Machine-learning estimates, not calculations

Calculations on tantalum hemicarbide (01-11)/copper(100) with ML-r2SCAN+rVV10 yield an interface separation energy of 3.46 J/m^2.
Calculations on P4/mmm MnPt(110) on Pnma PtGe(001) with ML-r2SCAN+rVV10 yield an interface separation energy of 2.77 J/m^2.